Neural-network predictions for known or invented materials (not calculations)

LaZr4Mo5N14 (Cc, #9) by ML-DFT-r2SCAN -> bulk modulus 212 GPa
pyrochlore calcium pyrotantalate by ML-r²SCAN+rVV10 -> bulk modulus 172 GPa